Properties predicted by machine learning for materials that may not exist (not first-principles results):

With ML-r2SCAN+rVV10, we obtain for YAgSnSe3 (P21/m) an estimated bandgap energy of 1.26 eV.